Estimated by a model fitted to DFT

formula	space group	case	method	remark	result
α-quartz SiO2	P3221	Fe at a site normally held by Si adjacent to Y at a site normally held by Si	ML-estimated HSE06	shallow levels aren't counted	transition level above valence band (0/-1) 2.34 eV
hexagonal BN	-	Hf on B's site next to W on B's site	ML-HSE06	-	binding energy for Hf_B(+1) + W_B(+1) → Hf_B–W_B(+2) -0.1 eV
CuAu-I ordered InGaAs2	-	Ca at a site normally held by In with Cu substituting for In as its nearest neighbour, an ordered alloy	ML-estimated HSE06	shallow levels aren't counted	ε(0/-1) − E_V 0.06 eV
HfZrO4	Pc	complex of a W atom occupying a Hf site and an extra, interstitial C atom, an ordered alloy	surrogate HSE06	-	fixed-charge binding energy (q = -4) 0.75 eV
wurtzite GaN	-	Fe_Ga-Ta_Ga pair	ML-predicted HSE06	shallow levels aren't counted	+1/0 ionization level above the VBM 2.74 eV
wurtzite AlN	P63mc	nearest-neighbour pair of the As-on-N substitution and Si occupying one Al site	estimated HSE06	shallow levels aren't counted	energy of the +3/+2 transition above the valence band top 0.07 eV
HfO2	Pca21	Sn_Hf-Ta_Hf pair	ML-predicted HSE06	shallow levels aren't counted	-2/-3 level, VBM-referenced 5.44 eV
ZrO2	P21/c	mobile interstitial Ba carrying total charge +2, monoclinic	estimated HSE06	-	kinetic barrier to long-range diffusion 2.06 eV
InGaZnO4	P2/m	S_O-Zn_Ga pair, an ordered alloy	estimated HSE06	-	defect-pair binding energy for S_O(+4) + Zn_Ga(-1) → S_O–Zn_Ga(+3) 2.57 eV
wurtzite ZnO	-	complex of Ag at a Zn site and interstitial Fe	ML-estimated HSE06	-	binding energy (Fermi level at mid-gap) 1.69 eV
zinc-blende CdTe	-	complex of C replacing a Te atom and a F interstitial	ML-estimated HSE06	-	binding energy of the neutral pair 0.8 eV
C	Fd-3m	complex of silicon at a carbon site and a Cr_i interstitial	surrogate HSE06	-	charge-neutral pair binding energy 0.79 eV